ML-r²SCAN+rVV10 predicts that P-31c Ti3O(0001) on I41/amd ZrSiO4(110) has a shortest distance across of 2.0 Å.
ML-DFT-r2SCAN gives SrPdGa2Mg in Imm2 a Poisson ratio of 0.32.
ML-r²SCAN+rVV10 predicts that MnGa2SeS3 in P1 has a predicted gap slope with log volume of 0.1 eV.
ML-r²SCAN+rVV10 gives a (112) slab of SrBiS2F in P4/nmm a predicted gap at face of 0.8 eV.
ML-DFT-r2SCAN gives Ag2HfSe3 in P1 a distance to the next conduction band of 0.3 eV.
ML-r²SCAN+rVV10 gives Al(111) on Sc2O3(110) (bixbyite structure) a spacing of 2.1 Å.
ML-DFT-r2SCAN predicts that Er2(CN2)3 in R-3c has a birefringence of 0.54.
ML-r²SCAN+rVV10 shifted to the HSE06 gap predicts that K9V3Te6PtSe7 in C2 has an efficiency of an ideal solar cell 0.5 μm thick by direct absorption of 27 %.
ML-r²SCAN+U predicts that CoMoS2O8 in Cm has an electron mass (along c) of 15 m_e.
ML-r²SCAN+rVV10 and r²SCAN gives ordered Hg0.5Cd0.5S in Pna21 a strongest infrared line of 215 cm-1.
ML-r²SCAN+rVV10 with HSE06 band edges gives a ScTaO4(110)/Ba2HfS4(001) junction a conduction offset (film less substrate) of 2.2 eV.
ML-DFT-r2SCAN predicts that Ba3La2O6 in P-3m1 has an electron mass (along c) of 0.9 m_e.